Estimates, from a fitted model

ML-estimated band gap [eV]
Hg3GdS4Br, 2.19
La2Cd2S2O3, 2.89
K3Zn9Sb7, 0.38
Cu7SnO5I (F-43m), 1.62
K4Zn6Pt2N3Cl15, 3.03
Na2AlTe3 (Cc), 2.09
AgScSnSe4, 0.86
Sr4Ta2S6O21, 4.40
Cd0.5Zn0.5Cr2O4, 2.75
Ag3AsO0.15S2.85, 2.05
Sr2Zn0.99Hg0.01N2, 1.52
Ta0.05Nb0.95TlS3, 0.89
Rb2TaV2S6, 0.63
Ba2.33La0.33Ge0.67Sb2.67Se8, 1.26
Cs2AgBi0.6Sb0.4Br6, 2.15
Cd0.19Hg0.81Te, 0.12